Surrogate-model predictions for possibly hypothetical materials (not simulated directly)

| compound | space group | functional | real part of the complex refractive index at 589 nm |
|---|---|---|---|
| La3Mo2O12Sc | #15 | ML-r²SCAN shifted to the HSE06 gap | 2.16 |
| Ni2Te3O8 | C2/c | ML-r²SCAN shifted to the HSE06 gap | 2.13 |